crystal  symmetry  theory  remark  highest phonon wavenumber at q = 0 (without LO–TO splitting) [cm⁻¹]
Ba16TaNb3In4O32  Cmmm, #65  ML-DFT (r2SCAN)  without LO-TO splitting  788
Cu8NbO6  P21, #4  ML-DFT (r2SCAN)  without LO-TO splitting  775
As5CrO12  C2/m, #12  ML-r²SCAN+U+rVV10  without LO-TO splitting  812
In5Sb3Se3  Pmm2, #25  ML-r²SCANh  without LO-TO splitting  210
Sr4Ni3WO16  P21  ML-r²SCAN+U  without LO-TO splitting  933
Pr2HfN2Se2  I4/mmm, #139  ML-DFT (r2SCAN)  without LO-TO splitting  568
Ra6Bi2O11  C2/c, #15  ML-DFT (r2SCAN)  without LO-TO splitting  610
Li2PbF6  P-3m1, #164  ML-r²SCAN0  without LO-TO splitting  561